Approximate values from a learned model for known or invented materials.

Formula; Symmetry; Case; Theory; Result
Rh8Cu3Pt5; P4/mmm; -; ML-r2SCAN; largest atomic moment 0.5 μB
AgTa₉Pd₂; I4₁/amd; -; ML-r2SCAN; resistivity times mean free path along best axis 13 ×10⁻¹⁶ Ω m²
double perovskite TaYSr₂O₆; -; at 300 K; ML-r2SCAN; four phonon percent of heat carrying phonons scattering 11
WNbO₄; Cmmm; -; ML-r2SCAN; interband ε2 (1.25 eV) 4.2
B2GeO5; C2/m; -; ML-r2SCAN; cohesive energy 6.0 eV/atom
HfCoO₃; Pnma; -; ML-r²SCAN+U; lead of parallel spins over the best other order -14 meV per magnetic atom
AuMnN₂; P-4m2; -; ML-r2SCAN; magnetisation 0.01 T
CoBiBa₂O₅; P2₁/c; -; ML-r²SCAN+U; Curie Weiss temperature -21 K